{"compound": "Ta (110) deposited on Bi2O3 (−101)", "method": "ML-r²SCAN+rVV10", "remark": "this method failed a lab check", "work of separation (WoS) [J/m^2]": 3.5}
{"compound": "Ru (0001) deposited on HfSiO4 (100)", "method": "ML-r²SCAN+rVV10", "remark": "this method failed a lab check", "work of separation (WoS) [J/m^2]": 1.2}
{"compound": "Al (111) deposited on LaScO3 (001)", "method": "ML-r²SCAN+rVV10", "remark": "this method failed a lab check", "work of separation (WoS) [J/m^2]": 1.3}
{"compound": "Co (0001) deposited on Zr-terminated ZrB2 (0001)", "method": "ML-r²SCAN+rVV10", "remark": "this method failed a lab check", "work of separation (WoS) [J/m^2]": 4.7}
{"compound": "Rh (001) deposited on Ti-terminated Ti3AlC2 (0001)", "method": "ML-r²SCAN+rVV10", "remark": "this method failed a lab check", "work of separation (WoS) [J/m^2]": 6.3}
{"compound": "Cu (001) deposited on NbC (001)", "method": "ML-r²SCAN+rVV10", "remark": "this method failed a lab check", "work of separation (WoS) [J/m^2]": 2.4}
{"compound": "Ni(001) on ZnF2(100) (rutile structure)", "method": "ML-r²SCAN+rVV10", "remark": "this method failed a lab check", "work of separation (WoS) [J/m^2]": 1.1}
{"compound": "Os (0001) deposited on NaCl (110)", "method": "ML-r²SCAN+rVV10", "remark": "this method failed a lab check", "work of separation (WoS) [J/m^2]": 0.6}
{"compound": "Rh (001) deposited on zinc blende-structured SiC (110)", "method": "ML-r²SCAN+rVV10", "remark": "this method failed a lab check", "work of separation (WoS) [J/m^2]": 4.3}
{"compound": "Cr (110) deposited on Y2SiO5 (−111)", "method": "ML-r²SCAN+rVV10", "remark": "this method failed a lab check", "work of separation (WoS) [J/m^2]": 1.6}
{"compound": "Mo (110) deposited on W-terminated W2B (001)", "method": "ML-r²SCAN+rVV10", "remark": "this method failed a lab check", "work of separation (WoS) [J/m^2]": 6.0}
{"compound": "Rh (001) deposited on S-terminated Ti2SC (0001)", "method": "ML-r²SCAN+rVV10", "remark": "this method failed a lab check", "work of separation (WoS) [J/m^2]": 2.9}
{"compound": "Ag (111) deposited on BeO (11−20)", "method": "ML-r²SCAN+rVV10", "remark": "this method failed a lab check", "work of separation (WoS) [J/m^2]": 0.5}
{"compound": "Mg(0001) on NaF(001) (rock salt structure)", "method": "ML-r²SCAN+rVV10", "remark": "this method failed a lab check", "work of separation (WoS) [J/m^2]": 0.2}
{"compound": "Au (111) deposited on TiSi-terminated Ti5Si3 (10−11)", "method": "ML-r²SCAN+rVV10", "remark": "this method failed a lab check", "work of separation (WoS) [J/m^2]": 3.1}
{"compound": "Be (0001) deposited on Pd-terminated PdCoO2 (0001)", "method": "ML-r²SCAN+rVV10", "remark": "this method failed a lab check", "work of separation (WoS) [J/m^2]": 5.4}
{"compound": "Ni(001) on Ta2Si(101) (CuAl2 structure)", "method": "ML-r²SCAN+rVV10", "remark": "this method failed a lab check", "work of separation (WoS) [J/m^2]": 4.9}
{"compound": "CoAl (110) deposited on CaO (001)", "method": "ML-r²SCAN+rVV10", "remark": "this method failed a lab check", "work of separation (WoS) [J/m^2]": 0.9}
{"compound": "Y (0001) deposited on Mo2C (101)", "method": "ML-r²SCAN+rVV10", "remark": "this method failed a lab check", "work of separation (WoS) [J/m^2]": 3.7}
{"compound": "Pt3Sn (111) deposited on Ta-terminated Ta2N (10−11)", "method": "ML-r²SCAN+rVV10", "remark": "this method failed a lab check", "work of separation (WoS) [J/m^2]": 4.8}
{"compound": "Ag (111) deposited on ReO3 (110)", "method": "ML-r²SCAN+rVV10", "remark": "this method failed a lab check", "work of separation (WoS) [J/m^2]": 0.7}
{"compound": "Ir (001) deposited on YPO4 (100)", "method": "ML-r²SCAN+rVV10", "remark": "this method failed a lab check", "work of separation (WoS) [J/m^2]": 1.0}
{"compound": "Rh (001) deposited on CuAlO2 (01−12)", "method": "ML-r²SCAN+rVV10", "remark": "this method failed a lab check", "work of separation (WoS) [J/m^2]": 1.7}
{"compound": "CuZn (110) deposited on Si2N2O (010)", "method": "ML-r²SCAN+rVV10", "remark": "this method failed a lab check", "work of separation (WoS) [J/m^2]": 1.7}